Rough figures, taken from calculations and perturbed at random.

This section concerns the complex formed by Cl on the Te site and P on the Te site in cubic zinc telluride, whose binding energy for neutral pair from neutral constituents (isolated defects minus complex) in approximate hybrid DFT (HSE06) is 3.1 eV.
For the complex formed by C on the N site and an interstitial O atom in beta-trisilicon tetranitride (remark: the host may rearrange around C_N–O_i(-3)), the transition level ε(1−/3−) measured from the VBM at the approximate PBE0 level of theory is about 4.86 eV.
According to approximate r2SCAN+rVV10, the ideal work of separation (W_sep) for Fm-3m Ir(111) on a R-3m GaGeTe(0001) substrate (remark: this method failed a lab check: work of separation) equals 1.29 J/m².
Note on SnS2 on SbI3 (remark: this method failed a lab check: barrier for holes): barrier height for holes going from SbI3 to SnS2 with approximate r2SCAN+rVV10 with HSE06 band edges is 0.7 eV.
Density functional theory with approximate DFT (r2SCAN) puts the unrelaxed Wad for NiTi deposited on HfSiO4 (remark: a learned potential made the glass) at 2.00 J/m².
We consider C substituting for Si at the interface between GaP and the Si(001) substrate (1.69×10¹⁴ cm⁻²), for which the approximate hybrid DFT (HSE06) change in the band discontinuities (GaP minus silicon) is about 0.03 eV.
With exchange and correlation described by approximate DFT (r2SCAN), the transition level ε(0/1−) measured from the VBM for Al on the Sn site in rutile tin(IV) oxide (P4_2/mnm, tetragonal) is 0.53 eV.
For O in an interfacial interstitial site of the Si0.75Ge0.25/Si(001) heterostructure (1.69×10¹⁴ cm⁻²) (remark: the alloy is an ordered stand-in; a nearly equal site gives another shift), the approximate DFT (r2SCAN) relative energy of an interstitial in the bulk of Si0.75Ge0.25 (main interface site as zero) is -0.09 eV.
Going by approximate DFT (r2SCAN), the barrier height for holes going from Ge to Si for the interface between Ge and the Si(001) substrate should be about 0.97 eV.
The approximate hybrid DFT (HSE06) result for the maximum saddle-point energy of jumps in which the solute moves of V_Al-mediated Ge_Al diffusion in Al2O3 (aluminum(III) oxide) (R-3c, rhombohedral, corundum, q=-2) is about 2.62 eV.
Approximate r2SCAN (VASP, relaxed, k points: 3) predicts the shift in the Schottky barrier for electrons for Ga for Si in plane 5 (site 3, with 4 Si as neighbours) at a contact of amorphous Ti0.50Si0.50 on Si, wide sample 3 to be 0.3 eV.
Approximate hybrid DFT (HSE06) binding energy for EF at the CBM (isolated defects minus complex) for the complex formed by a Cd vacancy and a Te vacancy in cubic cadmium(II) telluride: about 0.6 eV.
With approximate r2SCAN+rVV10 with HSE06 band edges, the barrier height for holes going from MoSe2 to BeTe for a film of P6_3/mmc MoSe2(0001) on F-43m BeTe(110) is 0.7 eV.
Approximate hybrid DFT (HSE06) binding energy for neutral pair from neutral constituents (isolated defects minus complex) for the complex formed by In on the Zn site and a Zn vacancy in wurtzite zinc monoxide: about 3.0 eV.
At the approximate hybrid DFT (HSE06) level, the binding energy for neutral pair from neutral constituents (isolated defects minus complex) for Zn on Ga's site next to interstitial H in zinc-blende GaSb (F-43m) is 1.69 eV.
Approximate hybrid DFT (HSE06) metastable transition level ε(1−/2−) measured from the VBM for the complex formed by Ga on the Si site and an interstitial H atom in 4H-carborundum (P6_3mc, hexagonal): about 1.52 eV.
Question: For the complex formed by B on the Al site and O on the N site in wurtzite aluminium nitride, what is the binding energy for EF at the CBM (isolated defects minus complex) in approximate hybrid DFT (HSE06)? Answer: about 1.51 eV.
